ML estimates for real and hypothetical materials:

[ML-r2SCAN+rVV10 with HSE06 band edges] monolayer PdS2 supported on Mo (111) (remark: this method failed a lab check): electron barrier = 1.3 eV
[ML-r2SCAN+rVV10 with HSE06 band edges] monolayer α-In2Se3 (octahedral In down) supported on Al (111) (remark: this method failed a lab check): electron barrier = -0.4 eV
[ML-r2SCAN+rVV10 with HSE06 band edges] monolayer SnSe supported on Pd (111) (remark: this method failed a lab check): electron barrier = 0.7 eV
[ML-r2SCAN+rVV10 with HSE06 band edges] monolayer h-BN supported on Ga (010) (remark: this method failed a lab check): electron barrier = 3.3 eV
[ML-r2SCAN+rVV10 with HSE06 band edges] monolayer SnS2 on NbC(100) (remark: this method failed a lab check): electron barrier = 0.1 eV
[ML-r2SCAN+rVV10 with HSE06 band edges] monolayer InSe supported on NiSi2 (110) (remark: this method failed a lab check): electron barrier = 0.5 eV
[ML-r2SCAN+rVV10 with HSE06 band edges] monolayer BiOI supported on NiTe2 (remark: this method failed a lab check): electron barrier = -0.1 eV
[ML-r2SCAN+rVV10 with HSE06 band edges] monolayer Bi2Te3 on Ta2Se (remark: this method failed a lab check): electron barrier = -0.7 eV
[ML-r2SCAN+rVV10 with HSE06 band edges] monolayer PtS2 supported on VSe2 (remark: this method failed a lab check): electron barrier = 0.9 eV
[ML-r2SCAN+rVV10 with HSE06 band edges] monolayer BiOBr on 1T-TaSe2 (remark: this method failed a lab check): electron barrier = 0.2 eV
[ML-r2SCAN+rVV10 with HSE06 band edges] monolayer α-In2Se3 (tetrahedral In down) supported on In (101) (remark: this method failed a lab check): electron barrier = 0.2 eV
[ML-r2SCAN+rVV10 with HSE06 band edges] monolayer Sb2Te3 supported on Nb (110) (remark: this method failed a lab check): electron barrier = -0.2 eV